crystalline CoN/a-HfO₂ stack, with 7 O/nm² at the interface by ML-r2SCAN meta-GGA (remark: a learned potential made the glass) -> work of separation with slabs frozen at the interface geometry 2.96 J/m^2
AuTi on amorphous Al2O3 with 2 O/nm² between them by ML-r2SCAN meta-GGA (remark: a learned potential made the glass) -> work of separation with slabs frozen at the interface geometry 2.37 J/m^2
crystalline Ru3Rh on amorphous HfO2 with 2 O/nm² between them by ML-r2SCAN meta-GGA (remark: a learned potential made the glass) -> work of separation with slabs frozen at the interface geometry 1.64 J/m^2
HfV/a-HfO₂ stack by ML-r2SCAN meta-GGA (remark: a learned potential made the glass) -> work of separation with slabs frozen at the interface geometry 3.90 J/m^2
largely disordered CaZr/a-Al₂O₃ stack, with 7 O/nm² at the interface by ML-r2SCAN meta-GGA (remark: a learned potential made the glass) -> work of separation with slabs frozen at the interface geometry 2.72 J/m^2
crystalline Cu₃Sn/a-HfO₂ stack, with 2 O/nm² at the interface by ML-r2SCAN meta-GGA (remark: a learned potential made the glass) -> work of separation with slabs frozen at the interface geometry 1.57 J/m^2
Bi₃Cu/a-HfSiO₄ stack, with 2 O/nm² at the interface by ML-r2SCAN meta-GGA (remark: a learned potential made the glass) -> work of separation with slabs frozen at the interface geometry 0.82 J/m^2
RhZr/a-HfO₂ stack by ML-r2SCAN meta-GGA (remark: a learned potential made the glass) -> work of separation with slabs frozen at the interface geometry 3.22 J/m^2
largely disordered AlTa/a-HfO₂ stack, with 7 O/nm² at the interface by ML-r2SCAN meta-GGA (remark: a learned potential made the glass) -> work of separation with slabs frozen at the interface geometry 2.83 J/m^2
crystalline NbZrN₂/a-Al₂O₃ stack by ML-r2SCAN meta-GGA (remark: a learned potential made the glass) -> work of separation with slabs frozen at the interface geometry 1.16 J/m^2
crystalline V₃Ru/a-HfO₂ stack by ML-r2SCAN meta-GGA (remark: a learned potential made the glass) -> work of separation with slabs frozen at the interface geometry 3.28 J/m^2
crystalline Mn/a-ZrO₂ stack by ML-r2SCAN meta-GGA (remark: a learned potential made the glass) -> work of separation with slabs frozen at the interface geometry 2.95 J/m^2
Pd₃Nb/a-ZrO₂ stack by ML-r2SCAN meta-GGA (remark: a learned potential made the glass) -> work of separation with slabs frozen at the interface geometry 1.73 J/m^2
AuRe/a-HfO₂ stack by ML-r2SCAN meta-GGA (remark: a learned potential made the glass) -> work of separation with slabs frozen at the interface geometry 0.63 J/m^2
Sr₃W/a-HfO₂ stack by ML-r2SCAN meta-GGA (remark: a learned potential made the glass) -> work of separation with slabs frozen at the interface geometry 2.65 J/m^2
Ta₃Ti/a-Al₂O₃ stack by ML-r2SCAN meta-GGA (remark: a learned potential made the glass) -> work of separation with slabs frozen at the interface geometry 3.46 J/m^2
crystalline TaW/a-Al₂O₃ stack by ML-r2SCAN meta-GGA (remark: a learned potential made the glass) -> work of separation with slabs frozen at the interface geometry 3.03 J/m^2
crystalline NbAlN2 on amorphous HfO2 by ML-r2SCAN meta-GGA (remark: a learned potential made the glass) -> work of separation with slabs frozen at the interface geometry 2.95 J/m^2
TcV/a-SiO₂ stack by ML-r2SCAN meta-GGA (remark: a learned potential made the glass) -> work of separation with slabs frozen at the interface geometry 1.89 J/m^2
TaZr/a-HfSiO₄ stack by ML-r2SCAN meta-GGA (remark: a learned potential made the glass) -> work of separation with slabs frozen at the interface geometry 2.59 J/m^2
crystalline Ta₃ScN₄/a-HfSiO₄ stack by ML-r2SCAN meta-GGA (remark: a learned potential made the glass) -> work of separation with slabs frozen at the interface geometry 0.92 J/m^2
crystalline Ag₃Bi/a-HfO₂ stack by ML-r2SCAN meta-GGA (remark: a learned potential made the glass) -> work of separation with slabs frozen at the interface geometry 0.42 J/m^2
crystalline V₃Nb/a-HfO₂ stack by ML-r2SCAN meta-GGA (remark: a learned potential made the glass) -> work of separation with slabs frozen at the interface geometry 3.63 J/m^2
Lu₃W/a-ZrO₂ stack by ML-r2SCAN meta-GGA (remark: a learned potential made the glass) -> work of separation with slabs frozen at the interface geometry 4.48 J/m^2
ZnV/a-ZrO₂ stack by ML-r2SCAN meta-GGA (remark: a learned potential made the glass) -> work of separation with slabs frozen at the interface geometry 1.54 J/m^2
HfRu/a-ZrO₂ stack, with 2 O/nm² at the interface by ML-r2SCAN meta-GGA (remark: a learned potential made the glass) -> work of separation with slabs frozen at the interface geometry 4.12 J/m^2
FeTi on amorphous SiO2 by ML-r2SCAN meta-GGA (remark: a learned potential made the glass) -> work of separation with slabs frozen at the interface geometry 2.52 J/m^2
crystalline TiZrC₂/a-ZrO₂ stack, with 7 O/nm² at the interface by ML-r2SCAN meta-GGA (remark: a learned potential made the glass) -> work of separation with slabs frozen at the interface geometry 3.27 J/m^2
crystalline Re3W on amorphous HfO2 with 7 O/nm² between them by ML-r2SCAN meta-GGA (remark: a learned potential made the glass) -> work of separation with slabs frozen at the interface geometry 2.18 J/m^2
largely disordered HfOs on amorphous HfO2 by ML-r2SCAN meta-GGA (remark: a learned potential made the glass) -> work of separation with slabs frozen at the interface geometry 4.24 J/m^2
Pb₃Ca/a-HfO₂ stack by ML-r2SCAN meta-GGA (remark: a learned potential made the glass) -> work of separation with slabs frozen at the interface geometry 1.59 J/m^2
crystalline Mo3TaN4 on amorphous SiO2 by ML-r2SCAN meta-GGA (remark: a learned potential made the glass) -> work of separation with slabs frozen at the interface geometry 0.95 J/m^2